Estimated by a model fitted to DFT

crystal & space group & case & functional & remark & result \\
\hline
monoclinic HfO2 & P21/c & B on Hf's site next to Hf on O's site & ML-HSE06 hybrid DFT & shallow levels aren't counted & (-/2-) defect level above the top of the valence band 5.08 eV \\
corundum (Al₂O₃) & - & manganese–chlorine complex (Mnᵢ–Cl_{O}) & ML-predicted HSE06 hybrid DFT & shallow levels aren't counted & (0/2-) defect level above the top of the valence band 8 eV \\